{"compound": "Al18F2Na2O32Sr5", "space_group": "R-3m", "method": "ML-DFT (r2SCAN)", "estimated electronic band gap [eV]": 4.6}
{"compound": "Mo(110)/BaWO4(001) interface", "method": "ML-r²SCAN+rVV10", "remark": "this method failed a lab check", "work of separation (WoS) [J/m²]": 1.3}